Surrogate-model predictions

{"formula": "α-quartz SiO2", "sg": "P3221", "case": "sodium-for-silicon substitution neighboring an arsenic-for-silicon substitution (NaSi–AsSi)", "xc": "ML-DFT-HSE06", "remark": "shallow levels aren't counted", "transition level above valence band (+2/+1) [eV]": 0.52}
{"formula": "Si2N2O", "sg": "Cmc21", "case": "Al on Si's site next to La on Si's site", "xc": "ML-DFT-HSE06", "remark": "shallow levels aren't counted", "transition level above valence band (0/-1) [eV]": 1.59}
{"formula": "tetragonal TiSrO3", "case": "sulfur-for-oxygen substitution neighboring a phosphorus-for-titanium substitution (SO–PTi)", "xc": "ML-estimated DFT-HSE06", "binding energy (positive if they attract) (between neutral defects) [eV]": 0.47}
{"formula": "wurtzite AlN", "sg": "P63mc", "case": "scandium-for-aluminum substitution neighboring an iron-for-aluminum substitution (ScAl–FeAl)", "xc": "ML-DFT-HSE06", "binding energy (positive if they attract) (Fe_Al(0) + Sc_Al(0) → Fe_Al–Sc_Al(0)) [eV]": 0.05}
{"formula": "hexagonal BN", "case": "phosphorus-for-boron substitution neighboring a lanthanum-for-boron substitution (PB–LaB)", "xc": "ML-predicted DFT-HSE06", "remark": "shallow levels aren't counted", "transition level above valence band (+1/0) [eV]": 3.07}
{"formula": "diamond-cubic Ge", "sg": "Fd-3m", "case": "B on Ge's site next to interstitial Be", "xc": "ML-DFT-HSE06", "binding energy (positive if they attract) (B_Ge(-1) + Be_i(0) → B_Ge–Be_i(-1)) [eV]": 0.42}
{"formula": "wurtzite GaN", "sg": "P63mc", "case": "molybdenum-for-gallium substitution neighboring a calcium-for-gallium substitution (MoGa–CaGa)", "xc": "estimated DFT-HSE06", "binding energy (positive if they attract) (Ca_Ga(-1) + Mo_Ga(+3) → Ca_Ga–Mo_Ga(+2)) [eV]": 1.53}
{"formula": "diamond cubic Si", "case": "interstitial sodium atom neighboring a substitutional zinc impurity (Na_i–Zn_Si)", "xc": "estimated DFT-HSE06", "binding energy (positive if they attract) (Zn_Si(-2) + Na_i(+1) → Zn_Si–Na_i(-1)) [eV]": 1.12}
{"formula": "SiC", "sg": "P63mc", "case": "silicon-vacancy-assisted migration of silicon-site niobium, 4H, neutral charge state", "xc": "ML-DFT-r2SCAN", "migration barrier [eV]": 5.09}
{"formula": "bixbyite In2O3", "sg": "Ia-3", "case": "C on O's site next to interstitial K", "xc": "estimated DFT-HSE06", "remark": "shallow levels aren't counted", "transition level above valence band (+5/+3) [eV]": 1.89}
{"formula": "polar orthorhombic HfO2", "sg": "Pca21", "case": "interstitial sodium atom neighboring a tungsten-for-hafnium substitution (Na_i–W_Hf)", "xc": "ML-predicted DFT-HSE06", "binding energy (positive if they attract) (W_Hf(-4) + Na_i(-1) → W_Hf–Na_i(-5)) [eV]": 1.44}
{"formula": "GeO2", "sg": "P3121", "case": "N_i diffusion, α-quartz, 3- charge state", "xc": "ML-estimated DFT-HSE06", "migration barrier [eV]": 1.59}
{"formula": "monoclinic ZrO2", "case": "carbon-for-oxygen substitution neighboring a beryllium-for-zirconium substitution (CO–BeZr)", "xc": "ML-DFT-HSE06", "binding energy (positive if they attract) (Be_Zr(-2) + C_O(+6) → Be_Zr–C_O(+4)) [eV]": 4.65}
{"formula": "zinc-blende AlAs", "case": "zinc-for-aluminum substitution neighboring a silicon-for-aluminum substitution (ZnAl–SiAl)", "xc": "surrogate DFT-HSE06", "binding energy (positive if they attract) (Si_Al(+1) + Zn_Al(-1) → Si_Al–Zn_Al(0)) [eV]": 0.38}
{"formula": "β-Ga2O3", "sg": "C2/m", "case": "interstitial Co next to interstitial Ga", "xc": "estimated DFT-HSE06", "binding energy (positive if they attract) (between neutral defects) [eV]": 0.18}
{"formula": "cubic Sc2O3", "sg": "Ia-3", "case": "scandium vacancy neighboring a boron-for-scandium substitution (VSc–BSc)", "xc": "ML-DFT-HSE06", "remark": "shallow levels aren't counted", "transition level above valence band (+1/0) [eV]": 1.08}